a-HfSiO$_{4}$/Co$_{3}$Cr interface
functional: ML-r2SCAN
remark: a learned potential made the glass; this method failed a lab check
metal gate effective work function: 4.43 eV

Mg2MnTe3 (Cc)
functional: ML-r2SCAN and r2SCAN+rVV10
electronic part of the relative permittivity (ε$_{el}$): 5.42

La$_{2}$NPd (P2$_{1}$/m), (20$\bar{1}$) surface
functional: ML-r2SCAN
vacuum work function: 2.52 eV

KAsBrF$_{3}$ (P$\bar{1}$), (001) surface
functional: ML-r2SCAN
surface energy σ: 0.11 J/m²

Y$_{2}$Rh$_{3}$Al$_{9}$ (C2/c)
functional: ML-r2SCAN
modulus of rigidity (G): 86 GPa

ZnGe$_{2}$Sb$_{2}$ (C2/m)
functional: ML-r2SCAN+rVV10
estimated band gap E$_{g}$: 0.00 eV

Ti$_{3}$MoN$_{6}$ (Cmc2$_{1}$)
functional: ML-r2SCAN
average lattice thermal conductivity κ$_{L}$ at 300 K without isotope scattering (Boltzmann transport equation, r2SCAN): 4.7 W m⁻¹ K⁻¹

PtP$_{2}$O$_{6}$ (Pmna), substitutional Sn on the O site
functional: ML-DD-RSH-CAM
remark: further charges may be stable
(0/1-) acceptor level above the valence band: 3.80 eV

C$_{16}$H$_{18}$FP (C2)
functional: ML-HSE06
estimated band gap E$_{g}$: 4.70 eV

VTe$_{4}$O$_{12}$ (P1), (100) surface
functional: ML-r2SCAN
surface energy σ: 0.52 J/m²

Ca$_{9}$Hf$_{3}$Se$_{2}$ (P2$_{1}$)
functional: ML-GW (G0W0@HSE06)
estimated band gap E$_{g}$: 0.57 eV

Ta$_{2}$TiWN (P$\bar{4}$m2)
functional: ML-r2SCAN
heat of formation: -0.68 eV/atom

Y$_{2}$MnBBi (Cmce), Y–Mn exchange defect, charge: 0
functional: ML-r2SCAN
close anti-site pair energy: 2.59 eV

Mo$_{5}$Si$_{3}$(101) (W5Si3 type) with an Ag(111) overlayer
functional: ML-r2SCAN+rVV10
remark: this method failed a lab check
separation work: 2.48 J/m²

Mo$_{2}$N(100) (anti-anatase type) with a Rh(111) overlayer
functional: ML-r2SCAN+rVV10
remark: this method failed a lab check
separation work: 4.26 J/m²

cadmium gallate (CdGa$_{2}$O$_{4}$) (Fd$\bar{3}$m), (100) surface
functional: an ML model of the study of adsorption in HSE06+D4 (starting from r2SCAN's structures)
ΔE$_{ads}$ of Cl (HSE06-D4): 0.39 eV

GaP(001)–YPt$_{2}$ interface
functional: ML-r2SCAN with HSE06 band edges
remark: this method failed a lab check
n-type Schottky barrier height: 0.96 eV

TiCu5 (F-43m), (221) surface
functional: ML-r2SCAN
vacuum work function: 4.49 eV

(La,Ti)O$_{x}$-inserted amorphous SiO$_{2}$/HfO$_{2}$ (inserted cations: 50% La, 50% Ti)
functional: ML-r2SCAN
remark: a learned potential made the glass; this method failed a lab check; the HfO2 is largely crystalline
threshold-voltage change (ΔV$_{TH}$): -0.355 V

zinc orthostannate (Zn$_{2}$SnO$_{4}$) (I$\bar{4}$2d)
functional: ML-r2SCAN
static dielectric constant ε$_{0}$: 9.6

BaSr3V2O9 (P21), V vacancy
functional: ML-HSE06
remark: further charges may be stable
(1+/0) donor level above the valence band: 1.91 eV

Er$_{2}$ZrO$_{5}$ (Cmcm)
functional: ML-r2SCAN0
remark: without LO-TO splitting
highest optical phonon frequency at Γ: 733 1/cm

Ta$_{2}$O$_{5}$(111) (B-type pentoxide type) with a RuAl(110) overlayer
functional: ML-r2SCAN+rVV10 with HSE06 band edges
n-type Schottky barrier height: 1.11 eV

ScV$_{5}$N$_{3}$ (C2/m), (111) surface
functional: ML-r2SCAN+rVV10
surface energy σ: 2.66 J/m²